Rough figures, taken from calculations and perturbed at random

approximate HSE06 run on α-SnO [P4/nmm], complex of the Sn vacancy and K at a site normally held by Sn at nearest-neighbour separation finished: binding energy for all-neutral constituents = -0.14 eV
approximate HSE06 run on diamond cubic Si, interstitial C atom with interstitial C as its nearest neighbour finished: binding energy for E_F pinned at the valence band's top = 2.28 eV
approximate HSE06 run on alpha-quartz SiO2 [P3221], O_i defect adjacent to one P atom in place of a host Si atom finished: neutral-state association energy = 3.02 eV
approximate HSE06 run on monoclinic HfO2 [P21/c], complex of C on the O site and a N atom occupying an O site (remark: a level of C_O–N_O may be missing) finished: energy released by the reaction C_O(-2) + N_O(-1) → C_O–N_O(-3) = -0.6 eV
approximate HSE06 run on β-Si3N4, one Ti atom in place of a host Si atom in the first coordination shell of B on the Si sublattice finished: charge-conserving binding energy for B_Si(-1) + Ti_Si(-1) → B_Si–Ti_Si(-2) = -0.46 eV
approximate HSE06 run on zinc-blende CdTe [F-43m], interstitial H as a nearest neighbour of a single Te vacancy finished: binding energy (positive if they attract) (v_Te(0) + H_i(-1) → v_Te–H_i(-1)) = 1.48 eV
approximate HSE06 run on B1 MgO, complex of substitutional Sc on the Mg sublattice and a vacancy on the Mg site finished: binding energy (positive if they attract) (Sc_Mg(+1) + v_Mg(+1) → Sc_Mg–v_Mg(+2)) = -0.21 eV
approximate HSE06 run on HfZrO4 [Pc], nearest-neighbour pair of a single Ga atom replacing Hf and substitutional W on the Hf site, an ordered alloy (remark: a level of Ga_Hf–W_Hf may be missing) finished: binding energy (positive if they attract) (Ga_Hf(-1) + W_Hf(-1) → Ga_Hf–W_Hf(-2)) = 0.41 eV
approximate HSE06 run on 4H-SiC [P63mc], complex of B replacing a C atom and B substituting for Si finished: fixed-charge binding energy for B_C(0) + B_Si(0) → B_C–B_Si(0) = 2.11 eV
approximate HSE06 run on wurtzite AlN, Sc on Al's site next to a vacancy of N finished: binding energy when E_F lies at the conduction band's bottom = 1.64 eV
approximate HSE06 run on zinc-blende GaAs, nearest-neighbor pair of Te on the As site and Si on the As site finished: binding energy (Fermi level at the valence band's top) = 0.61 eV
approximate HSE06 run on β-Ga2O3 [C2/m], Al in place of one Ga atom paired with C in place of one O atom finished: neutral binding energy = 0.05 eV
approximate HSE06 run on orthorhombic Si2N2O, F_O-P_Si pair finished: binding energy of the pair in charge state 0 = 2.13 eV
approximate HSE06 run on rutile SnO2, 1NN complex of a single H interstitial with the Zn-on-Sn substitution finished: binding energy at E_F = mid-gap = 1.24 eV
approximate HSE06 run on wurtzite GaN, Cd-on-Ga substitution and one S atom in place of a host N atom side by side finished: binding energy (positive if they attract) (between neutral defects) = 3.02 eV
approximate HSE06 run on rhombohedral LaAlO3, F substituting for O paired with a Sr atom occupying a La site finished: pair binding energy for a Fermi level at mid-gap = 0.2 eV
approximate HSE06 run on cubic Sc2O3 [Ia-3], complex of substitutional Al on the Sc site and the N_O substitutional defect at nearest-neighbour separation finished: energy released by the reaction Al_Sc(0) + N_O(0) → Al_Sc–N_O(0) = 0.07 eV
approximate HSE06 run on monoclinic ZrO2, single Y atom replacing Zr as a nearest neighbour of the N_O substitutional defect finished: binding energy (positive if they attract) (N_O(+4) + Y_Zr(-1) → N_O–Y_Zr(+3)) = 0.76 eV
approximate HSE06 run on 2H-WS2, complex of rhenium replacing a tungsten atom and a missing sulfur atom (remark: the donor level of Re_W is probably too deep) finished: binding energy of the pair in charge state -1 = 1.42 eV
approximate HSE06 run on hexagonal La2O3, Zr_La substitutional defect and substitutional Si on the La site side by side (remark: the host may rearrange around Si_La–Zr_La(0)) finished: binding energy (positive if they attract) (Si_La(-1) + Zr_La(+1) → Si_La–Zr_La(0)) = 0.62 eV